CeVO4 (I41/amd) by ML-r2SCAN+U => second-order elastic constant C33 286 GPa
PdSi2Te4 (R-3m) by ML-r2SCAN+rVV10 => second-order elastic constant C33 41 GPa
La2Ti16Zn10Cr2Ga37 (R-3m) by ML-DFT-r2SCAN => second-order elastic constant C33 195 GPa
Sc4AgPSe2 (P2/m) by ML-DFT-r2SCAN => second-order elastic constant C33 132 GPa
Mg2SbAs3 (Cmc21) by ML-DFT-r2SCAN => second-order elastic constant C33 82 GPa
YTi3Mn4 (P4/mmm) by ML-DFT-r2SCAN => second-order elastic constant C33 104 GPa
Ba5ZnIn4 (P4/mmm) by ML-DFT-r2SCAN => second-order elastic constant C33 34 GPa
La2GaSi (Ama2) by ML-DFT-r2SCAN => second-order elastic constant C33 109 GPa
S2Pt6SiB (R-3m) by ML-DFT-r2SCAN => second-order elastic constant C33 216 GPa
Y5ZrRu6 (Immm) by ML-DFT-r2SCAN => second-order elastic constant C33 221 GPa
SrTiF6 (R-3) by ML-DFT-r2SCAN => second-order elastic constant C33 30 GPa
Cu2CaSnTe2Se2 (Fmm2) by ML-r2SCAN+rVV10 => second-order elastic constant C33 60 GPa
Y3Mn2Ga (P4/mmm) by ML-DFT-r2SCAN => second-order elastic constant C33 90 GPa
TlLaMo2O8 (P4/nnc) by ML-DFT-r2SCAN => second-order elastic constant C33 96 GPa
Sr9Mg3Sc4Ni16 (Pmma) by ML-DFT-r2SCAN => second-order elastic constant C33 74 GPa
Sc5PTe5 (C2/m) by ML-r2SCAN+rVV10 => second-order elastic constant C33 124 GPa
Sr2Re4YSb3 (P-4m2) by ML-DFT-r2SCAN => second-order elastic constant C33 142 GPa
Sc2Fe4Sn6Te2Ir3 (Cmcm) by ML-DFT-r2SCAN => second-order elastic constant C33 171 GPa
KSc(CO3)2 (R-3c) by ML-DFT-r2SCAN => second-order elastic constant C33 45 GPa
Nb4SiB (P4/mcc) by ML-DFT-r2SCAN => second-order elastic constant C33 362 GPa
Sn8SeSI12 (Pc) by ML-r2SCAN+rVV10 => second-order elastic constant C33 28 GPa
La2NbNi3Ge3Ir5 (P3m1) by ML-DFT-r2SCAN => second-order elastic constant C33 251 GPa
RbRh2Al3 (P6/mmm) by ML-DFT-r2SCAN => second-order elastic constant C33 139 GPa
Sc5In (Cmmm) by ML-DFT-r2SCAN => second-order elastic constant C33 95 GPa